Surrogate-model predictions

With estimated HSE06, we obtain for the first-neighbour pair formed by B at a site normally held by Si and substitutional S on the Si site in 4H-SiC (P63mc) a pair binding energy (B_Si(-1) + S_Si(+1) → B_Si–S_Si(0)) of 0.72 eV.

With ML-HSE06, we obtain for the nearest-neighbour pair of Ag on the Zr sublattice and substitutional Ti on the Zr site in monoclinic ZrO2 a stabilization energy of the pair in Ag_Zr(0) + Ti_Zr(0) → Ag_Zr–Ti_Zr(0) of 0.35 eV.

Calculations on Ti on Hf's site next to W on Hf's site in baddeleyite-type HfO2 with ML-HSE06 yield an energy released by the reaction Ti_Hf(0) + W_Hf(+1) → Ti_Hf–W_Hf(+1) of 0.1 eV.

Calculations on B on Zr's site next to Y on Hf's site in HfZrO4 (Pc) (an ordered alloy) with surrogate HSE06 yield a binding energy (positive if they attract) (between neutral defects) of 1.39 eV.

With surrogate HSE06, we obtain for the first-neighbour pair formed by the C_In substitutional defect and substitutional Sn on the In site in zinc-blende InP a stabilization energy of the pair in C_In(+1) + Sn_In(+1) → C_In–Sn_In(+2) of -0.2 eV.

With estimated HSE06, we obtain for sulfur on the nitrogen site paired with a F_i interstitial in α-GaN a pair binding energy (S_N(+1) + F_i(-1) → S_N–F_i(0)) of 0.67 eV.

With ML-predicted HSE06 hybrid DFT, we obtain for the complex formed by a vanadium interstitial and a substitutional B dopant in cubic diamond (carbon) a binding energy of the complex ((B$_{C}$–vanadium$_{i}$)$^{-}$ from B$_{C}^{-}$ + vanadium$_{i}^{0}$, positive if bound) of 0.39 eV.

Calculations on the nearest-neighbour configuration of Mg at a site normally held by Sn and one N atom in place of a host O atom in rutile SnO2 with surrogate HSE06 yield a binding energy (positive if they attract) (Mg_Sn(0) + N_O(0) → Mg_Sn–N_O(0)) of 1.71 eV.

Calculations on a nearest-neighbor pair of a missing O atom and Na substituting for Al in α-Al2O3 with estimated HSE06 yield a neutral-state association energy of 7.97 eV.

Calculations on interstitial Fe next to interstitial Fe in zinc-blende GaSb (F-43m) with estimated HSE06 yield a charge-conserving binding energy for Fe_i(+1) + Fe_i(+1) → Fe_i–Fe_i(+2) of 0.09 eV.

With surrogate HSE06, we obtain for manganese in place of one silicon atom next to substitutional zirconium on the silicon sublattice in β-Si3N4 a fixed-charge binding energy for Mn_Si(0) + Zr_Si(0) → Mn_Si–Zr_Si(0) of 0.28 eV.

With ML-HSE06, we obtain for Na substituting for La directly beside C substituting for La in rhombohedral LaAlO3 (R-3c) an energy lowering upon pairing, C_La(+2) + Na_La(-1) → C_La–Na_La(+1) of 1.05 eV.

With surrogate HSE06, we obtain for Hf substituting for Ga immediately neighbouring Se substituting for O in β-Ga2O3 a binding energy (positive if they attract) (Hf_Ga(+1) + Se_O(0) → Hf_Ga–Se_O(+1)) of -0.4 eV.

With ML-predicted HSE06, we obtain for the C_O-I_O complex in MgO (Fm-3m) a pair binding energy for a Fermi level at mid-gap of 1.16 eV.

With surrogate HSE06, we obtain for W on the Cu sublattice in the first coordination shell of substitutional Be on the Cu site in cuprite Cu2O a pair binding energy at total charge +2 of -0.35 eV.

Calculations on the V_O-Ni_i pair in α-quartz GeO2 with ML-predicted HSE06 yield an energy released by the reaction v_O(0) + Ni_i(0) → v_O–Ni_i(0) of 0.46 eV.

With ML-estimated HSE06, we obtain for the Sc_Si-Cu_i complex in diamond cubic Si a binding energy for all-neutral constituents of 1.61 eV.

Calculations on the 1NN complex of Ta at a site normally held by In with Hf at a site normally held by In in InGaZnO4 (P2/m) (an ordered alloy) with surrogate HSE06 yield a binding energy of the pair in charge state +3 of -0.31 eV.

With ML-estimated HSE06, we obtain for an empty Al lattice site adjacent to one Al atom in place of a host N atom in wurtzite AlN a complex binding energy for total charge -3 of 2.41 eV.

Calculations on a nearest-neighbor pair of lanthanum substituting for zinc and substitutional copper on the zinc sublattice in wurtzite ZnO (P63mc) with ML-estimated HSE06 yield an energy gain upon Cu_Zn(0) + La_Zn(+1) → Cu_Zn–La_Zn(+1) of 0.16 eV.

Calculations on a Ti atom occupying a Ce site next to the O vacancy in fluorite CeO2 with surrogate HSE06 yield a binding energy of the complex formed via Ti_Ce(0) + v_O(+2) → Ti_Ce–v_O(+2) of 0.66 eV.

With surrogate HSE06, we obtain for a complex of a C_i interstitial and interstitial H in HfSiO4 (I41/amd) a binding energy, neutral complex from neutral partners of 3.48 eV.

Calculations on N on B's site next to interstitial Li in h-BN with ML-predicted HSE06 yield a binding energy of the +2 complex of -1.12 eV.

With ML-predicted HSE06, we obtain for a complex of Ca in place of one Ga atom and a Si_As substitution in zinc-blende GaAs (F-43m) a charge-conserving binding energy for Ca_Ga(-1) + Si_As(-1) → Ca_Ga–Si_As(-2) of -0.67 eV.

Calculations on the 1NN complex of interstitial F with the Sr_Be substitutional defect in wurtzite BeO with ML-predicted HSE06 yield a reaction energy gain for Sr_Be(0) + F_i(+1) → Sr_Be–F_i(+1) of 1.47 eV.

Calculations on the La_Ga-C_i complex in zinc-blende GaP with surrogate HSE06 yield a binding energy when E_F lies at mid-gap of 0.49 eV.

Calculations on the nearest-neighbour pair of S on the O sublattice and a vacancy left by a missing O atom in litharge-type SnO with ML-estimated HSE06 yield a binding energy, neutral complex from neutral partners of 0.21 eV.

With ML-HSE06, we obtain for the C_Si-Y_Zr complex in zircon, ZrSiO4 an equilibrium binding energy at mid-gap of 0.31 eV.

With ML-estimated HSE06, we obtain for vanadium at an interstitial site neighboring W substituting for In in c-indium oxide a binding energy of the complex for neutral defects (positive means attraction) of 0.09 eV.

Calculations on substitutional Ga on the As sublattice paired with O on the As site in cubic BAs with ML-HSE06 yield a pair binding energy at total charge 0 of 0.85 eV.